Estimated by a model fitted to DFT

{"compound": "Fm-3m VH2(111) on P-6m2 NbN(10-10)", "method": "estimated r2SCAN+rVV10", "work of separation [J m⁻²]": 2.1}
{"compound": "tetragonal Cs2HgO2 (001)/orthorhombic LaBO3 (101) interface", "method": "estimated r2SCAN+rVV10", "work of separation [J m⁻²]": 0.5}
{"compound": "hexagonal CaAgAs (10-10)/rhombohedral BaSiF6 (11-20) interface", "method": "estimated r2SCAN+rVV10", "work of separation [J m⁻²]": 0.6}
{"compound": "hexagonal NiSb (10-11)/trigonal Ta2C (01-11) interface", "method": "estimated r2SCAN+rVV10", "work of separation [J m⁻²]": 3.1}
{"compound": "Mn5Si3-type Ti5Si3 (10-10)/tetragonal Nb5Te4 (100) interface", "method": "estimated r2SCAN+rVV10", "work of separation [J m⁻²]": 1.7}
{"compound": "body-centered cubic Na (111)/rhombohedral RbSmO2 (0001) interface", "method": "estimated r2SCAN+rVV10", "remark": "this method failed a lab check: work of separation", "work of separation [J m⁻²]": 0.2}
{"compound": "cubic ScPt3 (111)/tetragonal CrO2 (110) interface", "method": "estimated r2SCAN+rVV10", "work of separation [J m⁻²]": 2.1}
{"compound": "body-centered cubic Mo (110)/MgCu2-type HfMo2 (100) interface", "method": "estimated r2SCAN+rVV10", "work of separation [J m⁻²]": 5.2}
{"compound": "P63/mmc Os(0001) on P3221 SiO2(01-11)", "method": "estimated r2SCAN+rVV10", "remark": "this method failed a lab check: work of separation", "work of separation [J m⁻²]": 2}
{"compound": "hexagonal Nb2AlC (10-10)/cubic HfPdSn (110) interface", "method": "estimated r2SCAN+rVV10", "remark": "this method failed a lab check: work of separation", "work of separation [J m⁻²]": 2.5}
{"compound": "tetragonal Nb3Si2 (110)/cubic RuSi (110) interface", "method": "estimated r2SCAN+rVV10", "remark": "this method failed a lab check: work of separation", "work of separation [J m⁻²]": 4.8}
{"compound": "TaN (10-10) [P-6m2]/hexagonal MoSe2 (0001) interface", "method": "estimated r2SCAN+rVV10", "remark": "this method failed a lab check: work of separation", "work of separation [J m⁻²]": 0.5}
{"compound": "rutile-type IrO2 (110)/NaCl-type InTe (110) interface", "method": "estimated r2SCAN+rVV10", "work of separation [J m⁻²]": 1.8}
{"compound": "cubic YB6 (111)/tetragonal Nb5Si3 (110) interface", "method": "estimated r2SCAN+rVV10", "work of separation [J m⁻²]": 3.1}
{"compound": "MgCu2-type HfMo2 (100)/hexagonal close-packed Os (10-10) interface", "method": "estimated r2SCAN+rVV10", "work of separation [J m⁻²]": 5.7}
{"compound": "Pnma TlF3(101) on I4/mcm Ba3SiO5(001)", "method": "estimated r2SCAN+rVV10", "work of separation [J m⁻²]": 1.8}
{"compound": "face-centered cubic Pd (111)/hexagonal MoC (10-10) interface", "method": "estimated r2SCAN+rVV10", "work of separation [J m⁻²]": 4.6}
{"compound": "tetragonal FePt (001)/cubic YP (100) interface", "method": "estimated r2SCAN+rVV10", "work of separation [J m⁻²]": 2.5}
{"compound": "rhombohedral NaN3 (01-12)/trigonal CaSb2O6 (10-12) interface", "method": "estimated r2SCAN+rVV10", "work of separation [J m⁻²]": 0.7}
{"compound": "TiSi2 (010) [Cmcm]/β-Mn-type Mo3Al2C (100) interface", "method": "estimated r2SCAN+rVV10", "work of separation [J m⁻²]": 4.3}
{"compound": "tetragonal CuMnAs (100)/B1 NdTe (100) interface", "method": "estimated r2SCAN+rVV10", "work of separation [J m⁻²]": 1.3}
{"compound": "rhombohedral RbPrSe2 (0001)/trigonal Ho2O2Se (0001) interface", "method": "estimated r2SCAN+rVV10", "work of separation [J m⁻²]": 0.2}
{"compound": "Im-3m W(111) on Fm-3m Co2FeAl(111)", "method": "estimated r2SCAN+rVV10", "work of separation [J m⁻²]": 5.2}
{"compound": "monoclinic Ag2SiS3 (001)/trirutile MgSb2O6 (100) interface", "method": "estimated r2SCAN+rVV10", "work of separation [J m⁻²]": 0.5}